Machine-learning estimates for real and hypothetical materials (not first-principles results).

With ML-r2SCAN+rVV10, we obtain for a-Si$_{22.9}$Al$_{6.3}$Sr$_{5.2}$Ca$_{2.6}$O$_{63}$ (remark: a learned potential made the glass) a formation energy per atom of -3.12 eV atom⁻¹.
Calculations on a-Si$_{21}$B$_{14.9}$Al$_{2.3}$O$_{49.4}$N$_{12.3}$ with ML-r2SCAN+rVV10 (remark: a learned potential made the glass) yield a formation energy per atom of -2.39 eV atom⁻¹.
Calculations on a-FeAsSe (atomic ratio Fe:As:Se = 43:27:30) with ML-r2SCAN+rVV10 (remark: a learned potential made the glass) yield a formation energy per atom of -0.12 eV atom⁻¹.
With ML-r2SCAN+rVV10, we obtain for a-GeTeSe (atomic ratio Ge:Te:Se = 29:13:58) (remark: a learned potential made the glass) a formation energy per atom of -0.15 eV atom⁻¹.
Calculations on a-GaGeTe (atomic ratio Ga:Ge:Te = 43:21:36) with ML-r2SCAN+rVV10 (remark: a learned potential made the glass) yield a formation energy per atom of -0.13 eV atom⁻¹.
Calculations on amorphous Sn64Si22Ga7Al7 oxide with ML-r2SCAN+rVV10 (remark: a learned potential made the glass) yield a formation energy per atom of -2.07 eV atom⁻¹.
With ML-r2SCAN+rVV10, we obtain for a-Si$_{27.8}$Ca$_{11.4}$Y$_{3}$O$_{30.7}$N$_{27.2}$ (remark: a learned potential made the glass) a formation energy per atom of -2.25 eV atom⁻¹.
Calculations on a-Hf$_{26.4}$Y$_{5.8}$Zr$_{2.1}$O$_{65.7}$ with ML-r2SCAN+rVV10 (remark: a learned potential made the glass) yield a formation energy per atom of -3.76 eV atom⁻¹.
Calculations on amorphous Sb28Se43Ba29 with ML-r2SCAN+rVV10 (remark: a learned potential made the glass) yield a formation energy per atom of -0.99 eV atom⁻¹.
Calculations on a-YSeS (atomic ratio Y:Se:S = 53:27:20) with ML-r2SCAN+rVV10 (remark: a learned potential made the glass) yield a formation energy per atom of -1.73 eV atom⁻¹.
Calculations on amorphous In67Hf20Ga13 oxide with ML-r2SCAN+rVV10 (remark: a learned potential made the glass) yield a formation energy per atom of -2.24 eV atom⁻¹.
With ML-r2SCAN+rVV10, we obtain for a-GeTeS (atomic ratio Ge:Te:S = 24:46:30) (remark: a learned potential made the glass) a formation energy per atom of -0.08 eV atom⁻¹.
Calculations on amorphous B$_2$O$_3$–SiO$_2$–P$_2$O$_5$ (35.5 mol% B$_2$O$_3$, 58.2 mol% SiO$_2$, 6.4 mol% P$_2$O$_5$) with ML-r2SCAN+rVV10 (remark: a learned potential made the glass) yield a formation energy per atom of -2.69 eV atom⁻¹.
Calculations on amorphous Sb15Se72S13 with ML-r2SCAN+rVV10 (remark: a learned potential made the glass) yield a formation energy per atom of 0.02 eV atom⁻¹.
With ML-r2SCAN+rVV10, we obtain for a-Hf$_{21.3}$Zr$_{7.3}$Si$_{4.7}$O$_{66.7}$ (remark: a learned potential made the glass) a formation energy per atom of -3.60 eV atom⁻¹.
Calculations on a-Si$_{22.7}$Mg$_{5.3}$Sr$_{4.9}$Ta$_{4.9}$O$_{51}$N$_{11.2}$ with ML-r2SCAN+rVV10 (remark: a learned potential made the glass) yield a formation energy per atom of -2.69 eV atom⁻¹.
Calculations on amorphous Zr61Ba22Ta14Pb3 oxide with ML-r2SCAN+rVV10 (remark: a learned potential made the glass) yield a formation energy per atom of -3.48 eV atom⁻¹.
Calculations on a-Ti$_{16.4}$Sr$_{14.5}$Hf$_{7.3}$O$_{61.8}$ with ML-r2SCAN+rVV10 (remark: a learned potential made the glass) yield a formation energy per atom of -3.45 eV atom⁻¹.
Calculations on a-Al$_{18.3}$P$_{11.4}$Si$_{4.8}$O$_{65.5}$ with ML-r2SCAN+rVV10 (remark: a learned potential made the glass) yield a formation energy per atom of -2.89 eV atom⁻¹.
With ML-r2SCAN+rVV10, we obtain for amorphous Ta60Bi34Ti6 oxide (remark: a learned potential made the glass) a formation energy per atom of -2.61 eV atom⁻¹.
Calculations on amorphous Si46Ge25Y15B14 oxide with ML-r2SCAN+rVV10 (remark: a learned potential made the glass) yield a formation energy per atom of -2.69 eV atom⁻¹.
Calculations on a-Al$_{25.1}$Si$_{6.9}$B$_{6.6}$O$_{61.4}$ with ML-r2SCAN+rVV10 (remark: a learned potential made the glass) yield a formation energy per atom of -3.03 eV atom⁻¹.
With ML-r2SCAN+rVV10, we obtain for a-Si$_{26.8}$Al$_{10.9}$O$_{46.7}$N$_{15.6}$ (remark: a learned potential made the glass) a formation energy per atom of -2.47 eV atom⁻¹.
With ML-r2SCAN+rVV10, we obtain for a-Al$_{18.1}$Si$_{12.2}$Ba$_{9.1}$O$_{60.6}$ (remark: a learned potential made the glass) a formation energy per atom of -3.21 eV atom⁻¹.
With ML-r2SCAN+rVV10, we obtain for a-Ca$_{42.7}$Al$_{5.8}$O$_{51.5}$ (remark: a learned potential made the glass) a formation energy per atom of -3.06 eV atom⁻¹.
With ML-r2SCAN+rVV10, we obtain for amorphous Sn85Ga5As5Zn5 oxide (remark: a learned potential made the glass) a formation energy per atom of -1.73 eV atom⁻¹.
Calculations on amorphous S49Se41Bi10 with ML-r2SCAN+rVV10 (remark: a learned potential made the glass) yield a formation energy per atom of 0.07 eV atom⁻¹.
With ML-r2SCAN+rVV10, we obtain for amorphous Se71P18Al11 oxide (remark: a learned potential made the glass) a formation energy per atom of -1.49 eV atom⁻¹.
With ML-r2SCAN+rVV10, we obtain for a-Sn$_{23.9}$Ge$_{6.8}$Al$_{2}$Zn$_{1.4}$O$_{65.9}$ (remark: a learned potential made the glass) a formation energy per atom of -1.78 eV atom⁻¹.
With ML-r2SCAN+rVV10, we obtain for amorphous Ge58Se33Te9 (remark: a learned potential made the glass) a formation energy per atom of -0.02 eV atom⁻¹.
Calculations on amorphous Si62B17Y11Al10 oxynitride with 70% N with ML-r2SCAN+rVV10 (remark: a learned potential made the glass) yield a formation energy per atom of -1.67 eV atom⁻¹.
With ML-r2SCAN meta-GGA, we obtain for NiHfCrB metallic glass (atomic ratio Ni:Hf:Cr:B = 63:10:8:19) (remark: a learned potential made the glass) a formation energy per atom of -0.18 eV atom⁻¹.